Approximate values: calculated results with some random noise added.

Estimated conduction-band edge of the top layer above that of the bottom layer for the 2D heterostructure Bi2Se3/SnSe2 (approximate r²SCAN+rVV10 with HSE06 band edges): about 0.00 eV.
As for N_O-C_O in α-quartz silica (P3_221), the association energy (neutral defects, positive means attraction) with approximate HSE comes out at 2.87 eV.
Result for Sc substituting for Al or Ga at the Al0.5Ga0.5As/GaAs(001) interface (impurity sheet density 1.56×10¹⁴ cm⁻²), approximate HSE level, bulk-to-interface segregation energy ΔE_seg (Al0.5Ga0.5As bulk reference): 0.0 eV.
Evaluating the association energy ((N_O-Va_O)^{-} formed from N_O^{-} + Va_O^{0}, positive means attraction) for Va_O-N_O in periclase (magnesium oxide) with approximate r²SCAN gives about -0.28 eV.
The value we adopt for the approximate HSE association energy ((Sr_La-Sr_La)^{2-} formed from Sr_La^{-} + Sr_La^{-}, positive means attraction) of Sr_La-Sr_La in hexagonal lanthana (P-3m1) is about 0.0 eV.
Approximate r²SCAN+rVV10 with HSE06 band edges | a ZnPtF6(01-12)/ZrS3(001) heterostructure | valence-band edge of the film above that of the substrate | about -2.98 eV
We report the approximate HSE Em along [0 0 1] for interstitial Sn diffusion in orthorhombic disilicon dinitride oxide (Cmc2_1, 2+ charge state) as about 1.11 eV.
Going by approximate HSE, the association energy (neutral defects, positive means attraction) for F_O-Cu_Zn in wurtzite zinc oxide should be 1.02 eV.
